Estimated by a model fitted to DFT

With ML-estimated r2SCAN+rVV10, we obtain for Cmce Ga(100) on P63/m Sr3GaN3(0001) (remark: this method failed a lab check: work of separation) an interface separation energy of 1.6 J m-2. Calculations on R-3 CaSnO3(0001) on top of R-3 La4Ti3O12(01-12) with ML-estimated r2SCAN+rVV10 yield an interface separation energy of 2 J m-2. With ML-estimated r2SCAN+rVV10, we obtain for Al3Sc(111)/WO2(111) (remark: this method has passed no lab check, and failed one on pairs that react) a work of interfacial separation per unit area of 1.9 J m-2. With ML-estimated r2SCAN+rVV10, we obtain for P2_1/m Ir4Si5(001) on top of Fm-3m CeO2(110) (remark: this method failed a lab check: work of separation) an interface separation energy of 2.2 J m-2. Calculations on P6_3/mmc CrSb(0001) on top of P4/nmm CuMnAs(100) with ML-estimated r2SCAN+rVV10 yield an interface separation energy of 2.1 J m-2. Calculations on I4/mcm W2B(101) on top of Pm-3m TbMg(110) with ML-estimated r2SCAN+rVV10 yield an interface separation energy of 3.4 J m-2. Calculations on Ba(110)/BeAl2O4(100) with ML-estimated r2SCAN+rVV10 (remark: this method failed a lab check: a work of adhesion's change between two substrates) yield a work of interfacial separation per unit area of 2 J m-2. Calculations on R-3m PtTe(0001) on top of I4/mcm TlInSe2(100) with ML-estimated r2SCAN+rVV10 (remark: this method failed a lab check: work of separation) yield an interface separation energy of 0.3 J m-2. With ML-estimated r2SCAN+rVV10, we obtain for Fm-3m NaF(100) on top of I4/mmm Ca4P2O(001) an interface separation energy of 0.7 J m-2. Calculations on P-31c Ti3O(10-10) on R-3c Ga2O3(10-11) with ML-estimated r2SCAN+rVV10 (remark: this method failed a lab check: work of separation) yield an interface separation energy of 3.5 J m-2. With ML-estimated r2SCAN+rVV10, we obtain for Pm-3m BaNbO3(110) on Pnma CaSnO3(010) (remark: this method failed a lab check: work of separation) an interface separation energy of 2 J m-2. Calculations on Pnma Co2Si(100) on top of P-3m1 PtTe2(0001) with ML-estimated r2SCAN+rVV10 yield an interface separation energy of 2.2 J m-2. With ML-estimated r2SCAN+rVV10, we obtain for P6/mmm HfB2(0001) on top of R-3m RbErO2(10-14) (remark: this method failed a lab check: work of separation) an interface separation energy of 1.6 J m-2. With ML-estimated r2SCAN+rVV10, we obtain for Fm-3m KBr(110) on top of Cmc2_1 ZrGeTe4(010) an interface separation energy of 0.2 J m-2. Calculations on F-43m Li2AgSb(110) on top of Fd-3m MgAl2O4(110) with ML-estimated r2SCAN+rVV10 yield an interface separation energy of 1.2 J m-2. Calculations on P6/mmm LaGa2(10-12) on top of P-6m2 NbN(10-10) with ML-estimated r2SCAN+rVV10 yield an interface separation energy of 1.9 J m-2. With ML-estimated r2SCAN+rVV10, we obtain for P6_3/mmc Be(10-10) on top of P-62m Pd2Si(10-10) an interface separation energy of 3.8 J m-2. With ML-estimated r2SCAN+rVV10, we obtain for Pnma Cr3C2(001) on top of Pm-3m LaZn(110) an interface separation energy of 3.2 J m-2. With ML-estimated r2SCAN+rVV10, we obtain for Fm-3m LaP(100) on top of P6_3/mmc Li3As(10-11) an interface separation energy of 1 J m-2. Calculations on Fm-3m LuS(100) on C2/m Ni3Sn4(001) with ML-estimated r2SCAN+rVV10 yield an interface separation energy of 1.6 J m-2. With ML-estimated r2SCAN+rVV10, we obtain for Cmcm TiSi2(010) on top of R-3m YOF(01-12) (remark: this method failed a lab check: work of separation) an interface separation energy of 1.2 J m-2. Calculations on I4/mmm NbGa3(001) on I-42d CuInS2(101) with ML-estimated r2SCAN+rVV10 (remark: this method failed a lab check: work of separation) yield an interface separation energy of 1.4 J m-2. Calculations on Imm2 Cu2GeTe3(010) on top of Fm-3m NiO(100) with ML-estimated r2SCAN+rVV10 (remark: this method failed a lab check: work of separation) yield an interface separation energy of 0.7 J m-2. Calculations on I41md NbAs(101) on Pnma TiB(001) with ML-estimated r2SCAN+rVV10 yield an interface separation energy of 4.3 J m-2. With ML-estimated r2SCAN+rVV10, we obtain for P6_3/mmc Ho(10-10) on top of Pm-3m BaMoO3(110) an interface separation energy of 3.2 J m-2. With ML-estimated r2SCAN+rVV10, we obtain for P63/mcm Sc5Ge3(10-11) on P63/mmc Ru(0001) an interface separation energy of 3.4 J m-2. Calculations on P4_2/mnm TaO2(100) on top of P4_12_12 TeO2(110) with ML-estimated r2SCAN+rVV10 (remark: this method failed a lab check: work of separation) yield an interface separation energy of 1.2 J m-2. With ML-estimated r2SCAN+rVV10, we obtain for I4/mcm Nb5Si3(101) on top of Pnnm OsP2(010) (remark: this method failed a lab check: work of separation) an interface separation energy of 3.7 J m-2. Calculations on I4/mcm CuAl2(211) on top of R-3m Sb(0001) with ML-estimated r2SCAN+rVV10 yield an interface separation energy of 0.9 J m-2. With ML-estimated r2SCAN+rVV10, we obtain for I4/mmm SrGa4(112) on top of P6_3/mmc ZrNi3(0001) an interface separation energy of 2.6 J m-2. Calculations on I-42m Cu2CdSnS4(001) on top of Pnma Sb2S3(101) with ML-estimated r2SCAN+rVV10 yield an interface separation energy of 0.3 J m-2. With ML-estimated r2SCAN+rVV10, we obtain for I4/mmm Y2BiO2(101) on I4/mmm NbGa3(112) an interface separation energy of 1.3 J m-2.